Estimated by a model fitted to DFT

Q: What does surrogate r²SCAN+rVV10 give for the paraelectric BaAl₂O₄(0001)/cubic InSb(111)B interface?
A: The work of separation is 0.76 J/m².

Q: What does surrogate r²SCAN+rVV10 give for CuZn(110) on a Si-terminated W₅Si₃(110) (W5Si3 type) substrate (remark: this method has passed no lab check, and failed one on pairs that react)?
A: The work of separation is 2.53 J/m².

Q: What does surrogate r²SCAN+rVV10 give for the tetragonal CoPt(001)/tetragonal Bi₂O₂Se(101) interface (remark: this method failed a lab check: work of separation)?
A: The work of separation is 1.87 J/m².

Q: What does surrogate r²SCAN+rVV10 give for the orthorhombic Ru₅Si₃(110)/orthorhombic Sb₂S₃(100) interface (remark: this method failed a lab check: work of separation)?
A: The work of separation is 1.93 J/m².